{"compound": "BPdRu", "space_group": "P-3m1", "method": "ML-r2SCAN meta-GGA", "B/G": 2.87}
{"compound": "LiNi2As2", "space_group": "P4/mbm, tetragonal", "method": "ML-DFT (PBEsol)", "atomic volume [Å3/atom]": 13.8}
{"compound": "MnAl2I2Cl6", "space_group": "C2/m", "method": "ML-r2SCAN+U+rVV10", "ρ_calc [g/cc]": 2.78}
{"compound": "CuSn4", "space_group": "P4/mmm, tetragonal", "method": "ML-r2SCAN meta-GGA", "imaginary part of the dielectric constant due to interband transitions at 1.5 eV": 29.1}
{"compound": "VMo", "space_group": "P-62c, hexagonal", "method": "ML-r2SCAN meta-GGA", "fraction of daylight transmitted by a 10-nm-thick film [%]": 14.1}
{"compound": "YSc2Se3", "space_group": "Immm, orthorhombic", "method": "ML-r2SCAN meta-GGA", "DOS at the Fermi level [per eV per atom]": 0.564}
{"compound": "Ca6Zn3W3SeO2", "space_group": "Cmm2, orthorhombic", "method": "ML-r2SCAN meta-GGA", "ρ_calc [g/cc]": 6.00}
{"compound": "Na3Tl3H8Cl4 (100) surface", "space_group": "P1, triclinic", "method": "ML-r2SCAN+rVV10", "filled surface-state position with respect to the VB maximum [eV]": 0.151}